Machine-learning estimates, not calculations

At the ML-r²SCAN+rVV10 level, P63/mmc MoSe2(0001) on Fm-3m PbS(111) shows a work per unit area to separate the interface into two free surfaces of 0.28 J m⁻². At the ML-r²SCAN+rVV10 level, a hexagonal Hf₃Al₃C₅(0001)/tetragonal Sr₄As₂O(001) stack (remark: this method failed a lab check: work of separation) shows a work per unit area to separate the interface into two free surfaces of 1.04 J m⁻². According to ML-r²SCAN+rVV10, a cubic SrPd₂(100)/orthorhombic Cr₃C₂(001) stack has a work per unit area to separate the interface into two free surfaces of 2.93 J m⁻². At the ML-r²SCAN+rVV10 level, a cubic Pd(100)/cubic YPt₂(110) stack shows a work per unit area to separate the interface into two free surfaces of 3.4 J m⁻². According to ML-r²SCAN+rVV10, a rhombohedral La₄Ti₃O₁₂(0001)/trigonal Ba₅Nb₄O₁₅(0001) stack has a work per unit area to separate the interface into two free surfaces of 1.62 J m⁻². According to ML-r²SCAN+rVV10, the NbSi₂(112̄1)–Cu(001) interface (remark: this method has passed no lab check, and failed one on pairs that react) has a reversible work per unit area to separate the interface into two free surfaces of 3.19 J m⁻². According to ML-r²SCAN+rVV10, a cubic Ta(110)/tetragonal FeF₂(101) stack (remark: this method failed a lab check: work of separation) has a work per unit area to separate the interface into two free surfaces of 2.18 J m⁻². At the ML-r²SCAN+rVV10 level, the anatase-structured TiO₂(001)–K(110) interface (remark: this method failed a lab check: a work of adhesion's change between two substrates) shows a reversible work per unit area to separate the interface into two free surfaces of 1.23 J m⁻². At the ML-r²SCAN+rVV10 level, a cubic NbRh₃(100)/cubic HoTl(111) stack shows a work per unit area to separate the interface into two free surfaces of 3.75 J m⁻². According to ML-r²SCAN+rVV10, P-31m InSiTe3(0001) on F-43m GaN(111)A has a work per unit area to separate the interface into two free surfaces of 1.27 J m⁻². According to ML-r²SCAN+rVV10, an orthorhombic CrB₄(001)/tetragonal Mo₂N(101) stack has a work per unit area to separate the interface into two free surfaces of 5.69 J m⁻². According to ML-r²SCAN+rVV10, Ti(0001) on NbC(001) (rock salt structure) (remark: this method has passed no lab check, and failed one on pairs that react) has a reversible work per unit area to separate the interface into two free surfaces of 4.06 J m⁻². At the ML-r²SCAN+rVV10 level, I4/mcm Mo2B(001) on I4mm BaSrTi2O6(110) [perovskite (100)] (remark: this method failed a lab check: work of separation) shows a work per unit area to separate the interface into two free surfaces of 3.39 J m⁻². At the ML-r²SCAN+rVV10 level, a cubic YB₆(110)/cubic Ag(110) stack shows a work per unit area to separate the interface into two free surfaces of 2.16 J m⁻². According to ML-r²SCAN+rVV10, the Ta₂C(011̄1)–Fe(110) interface (remark: this method has passed no lab check, and failed one on pairs that react) has a reversible work per unit area to separate the interface into two free surfaces of 4.34 J m⁻². At the ML-r²SCAN+rVV10 level, an orthorhombic Cu₂GeTe₃(010)/rhombohedral NiCl₂(0001) stack (remark: this method failed a lab check: work of separation) shows a work per unit area to separate the interface into two free surfaces of 0.23 J m⁻². At the ML-r²SCAN+rVV10 level, a rhombohedral NiS(112̄0)/tetragonal Hf₃Te₂(001) stack shows a work per unit area to separate the interface into two free surfaces of 0.46 J m⁻². At the ML-r²SCAN+rVV10 level, a cubic HfC(100)/cubic Sc₄C₃(100) stack (remark: this method failed a lab check: work of separation) shows a work per unit area to separate the interface into two free surfaces of 2.33 J m⁻². At the ML-r²SCAN+rVV10 level, an orthorhombic ZnAs(001)/tetragonal ZrO₂(001) stack shows a work per unit area to separate the interface into two free surfaces of 0.79 J m⁻². At the ML-r²SCAN+rVV10 level, an orthorhombic AuSn₄(010)/cubic MgO(100) stack (remark: this method failed a lab check: work of separation) shows a work per unit area to separate the interface into two free surfaces of 0.39 J m⁻². According to ML-r²SCAN+rVV10, a hexagonal Sr(101̄0)/hexagonal MoC(112̄0) stack has a work per unit area to separate the interface into two free surfaces of 2.12 J m⁻². At the ML-r²SCAN+rVV10 level, a cubic YbIn(100)/orthorhombic Cu₂SnTe₃(101) stack shows a work per unit area to separate the interface into two free surfaces of 1.5 J m⁻². According to ML-r²SCAN+rVV10, a cubic SmRh(111)/hexagonal Sr(101̄0) stack has a work per unit area to separate the interface into two free surfaces of 2.01 J m⁻². At the ML-r²SCAN+rVV10 level, a cubic Ag(110)/orthorhombic PtGeSe(100) stack (remark: this method failed a lab check: work of separation) shows a work per unit area to separate the interface into two free surfaces of 1.53 J m⁻². At the ML-r²SCAN+rVV10 level, a cubic ScAl₃(111)/hexagonal TaSi₂(0001) stack shows a work per unit area to separate the interface into two free surfaces of 3.4 J m⁻². At the ML-r²SCAN+rVV10 level, an orthorhombic HfSi(001)/tetragonal Ta₅Si₃(110) stack shows a work per unit area to separate the interface into two free surfaces of 4.21 J m⁻². According to ML-r²SCAN+rVV10, a hexagonal YCu₅(0001)/cubic Nb₃Au(111) stack has a work per unit area to separate the interface into two free surfaces of 3.59 J m⁻². According to ML-r²SCAN+rVV10, the InTaO₄(010)–Sb(0001) interface (remark: this method failed a lab check: a work of adhesion's change between two substrates) has a reversible work per unit area to separate the interface into two free surfaces of 0.47 J m⁻². According to ML-r²SCAN+rVV10, a cubic HfPdSn(110)/rhombohedral CaCN₂(011̄2) stack has a work per unit area to separate the interface into two free surfaces of 1.31 J m⁻². At the ML-r²SCAN+rVV10 level, a tetragonal PdHg(101)/cubic Cu(100) stack shows a work per unit area to separate the interface into two free surfaces of 2.8 J m⁻². According to ML-r²SCAN+rVV10, a cubic LaPt₂(110)/tetragonal CuAlSe₂(110) stack (remark: this method failed a lab check: work of separation) has a work per unit area to separate the interface into two free surfaces of 1.81 J m⁻². At the ML-r²SCAN+rVV10 level, I-42m Cu2CdGeSe4(001) on Pm-3m CsPbCl3(100) shows a work per unit area to separate the interface into two free surfaces of 0.42 J m⁻².